Learned estimates of DFT results (not calculations):

- crystalline MoLuN<sub>2</sub>/Al<sub>2</sub>O<sub>3</sub> stack: ML-r2SCAN meta-GGA (remark: a learned potential made the glass) unrelaxed W<sub>ad</sub> 1.82 J/m2
- AlSiP<sub>3</sub> (space group Pnma, No. 62), carbon atom occupying a phosphorus lattice site: ML-r2SCAN with HSE06 band edges (remark: further charges may be stable) acceptor level (0/1-) above E<sub>v</sub> 0.02 eV